Surrogate-model predictions

{"formula": "Zr2InN(0001) (P6_3/mmc)/ZnSe2(110) (Pa-3) stack", "xc": "estimated r2SCAN+rVV10", "remark": "this method failed a lab check: work of separation", "W_sep [J m-2]": 3.67}
{"formula": "MoO2(100) (P4_2/mnm)/Sr2TiO4(001) (I4/mmm) stack", "xc": "estimated r2SCAN+rVV10", "remark": "this method failed a lab check: work of separation", "W_sep [J m-2]": 0.8}
{"formula": "Fm-3m TmN(100) on Fm-3m LiBr(100)", "xc": "estimated r2SCAN+rVV10", "W_sep [J m-2]": 0.43}
{"formula": "Pnma CaTiO3(100) on F-43m GaSb(110)", "xc": "estimated r2SCAN+rVV10", "W_sep [J m-2]": 0.42}
{"formula": "YGe3(010) (Cmcm)/TaN(11-20) (P-62m) stack", "xc": "estimated r2SCAN+rVV10", "W_sep [J m-2]": 2.86}
{"formula": "Ti5Si4(001) (P4_12_12)/K2PdCl4(001) (P4/mmm) stack", "xc": "estimated r2SCAN+rVV10", "remark": "this method failed a lab check: work of separation", "W_sep [J m-2]": 1.96}
{"formula": "V8N(100) (P4_2/mnm)/GeTe(11-20) (R3m) stack", "xc": "estimated r2SCAN+rVV10", "remark": "this method failed a lab check: work of separation", "W_sep [J m-2]": 2.99}
{"formula": "Pnma Nb2C(100) on P-3m1 SrZn2As2(10-11)", "xc": "estimated r2SCAN+rVV10", "remark": "this method failed a lab check: work of separation", "W_sep [J m-2]": 1.82}
{"formula": "SrNb4O6(001) (P4/mmm)/CaAg(111) (Cmcm) stack", "xc": "estimated r2SCAN+rVV10", "W_sep [J m-2]": 1.91}
{"formula": "Ba(110)/4H-type SiC(10−10)", "xc": "estimated r2SCAN+rVV10", "remark": "this method failed its lab check", "W_sep [J m-2]": 2.31}
{"formula": "TaN(11-20) (P-6m2)/CaP(10-10) (P-62m) stack", "xc": "estimated r2SCAN+rVV10", "remark": "this method failed a lab check: work of separation", "W_sep [J m-2]": 2.34}
{"formula": "CuAu(101)/HfC(001)", "xc": "estimated r2SCAN+rVV10", "remark": "this method has passed no lab check, and failed one on pairs that react", "W_sep [J m-2]": 2.13}